This document contains no calculations or measurements, only machine-learned estimates of what each named method would give. Some random noise has been added.

The ML-predicted HSE06 prediction for the binding energy (cost of moving the two defects far apart, all species neutral) of a pair of adjacent defects in La2O3 comprising one Sr atom in place of a host La atom and one H atom in an interstitial position is 4.33 eV.
Method: ML-predicted HSE06; property: neutral-state binding energy; structure: B substituting for Al and one F atom in place of a host As atom in adjacent positions in the AlAs (F-43m) lattice; value: 0.7 eV.
ML-predicted HSE06 | the nearest-neighbour configuration of an extra Sc atom between lattice sites and a single Nb atom replacing B in zinc-blende BAs (remark: all defects neutral) | pair binding energy | 2.66 eV
Within ML-predicted HSE06, the neutral complex binding energy for the Mg_Si substitutional defect and an extra Ni atom between lattice sites side by side in 3C-SiC comes to about 2.6 eV.
